Rough figures, taken from calculations and perturbed at random

## diamond cubic Si (Fd-3m), Au on Si's site next to C on Si's site
approximate HSE results
E_bind (positive if bound) for Fermi level at the conduction band minimum: 0.07 eV

## corundum (Al₂O₃), substitutional Zn impurity at the Al site next to a missing Al atom
approximate HSE results
remark: Zn_Al–v_Al(0) can rearrange into a lower defect; Zn_Al–v_Al can rearrange into a lower defect; v_Al can rearrange into a lower defect
E_bind (positive if bound) for neutral defects: 0.87 eV

## zinc-blende SiC, substitutional Al impurity at the Si site next to antisite C on the Si sublattice
approximate HSE results
E_bind (positive if bound) for Fermi level in the middle of the gap: -0.35 eV

## diamond-cubic Ge (Fd-3m), As on Ge's site next to a vacancy of Ge
approximate HSE results
E_bind (positive if bound) for (As_Ge-v_Ge)′ from As_Ge• + v_Ge′′: 0.92 eV

## tetragonal GeO₂, substitutional Al impurity at the Ge site next to a substitutional Ga impurity at the Ge site
approximate HSE results
E_bind (positive if bound) for (Al_Ge-Ga_Ge)′′ from Al_Ge′ + Ga_Ge′: -0.15 eV

## zinc-blende GaAs (F-43m), O on As's site next to interstitial H
approximate HSE results
E_bind (positive if bound) for neutral defects: 2.81 eV

## monoclinic HfO2 (P21/c), interstitial N next to interstitial N
approximate HSE results
remark: N_i can rearrange into a lower defect
E_bind (positive if bound) for (Nᵢ-Nᵢ)•• from Nᵢ• + Nᵢ•: 1.77 eV

## β-Ga₂O₃, substitutional Al impurity at the Ga site next to a substitutional Zn impurity at the Ga site
approximate HSE results
E_bind (positive if bound) for (Al_Ga-Zn_Ga)• from Al_Ga× + Zn_Ga•: 0.48 eV

## wurtzite GaN (P6₃mc, #186), substitutional In impurity at the Ga site next to a substitutional Li impurity at the Ga site
approximate HSE results
E_bind (positive if bound) for Fermi level at the valence band maximum: 0.29 eV

## bixbyite In2O3 (Ia-3), W on In's site next to a vacancy of In
approximate HSE results
E_bind (positive if bound) for (W_In-v_In)× from W_In••• + v_In′′′: 3.76 eV

## zinc-blende SiGe, substitutional P impurity at the Ge site next to the O interstitial, ordered alloy structure
approximate HSE results
E_bind (positive if bound) for (P_Ge-Oᵢ)• from P_Ge• + Oᵢ×: 0.53 eV

## alpha-quartz SiO₂, substitutional C impurity at the O site next to the Cu interstitial
approximate HSE results
E_bind (positive if bound) for (C_O-Cuᵢ)× from C_O′ + Cuᵢ•: 3.13 eV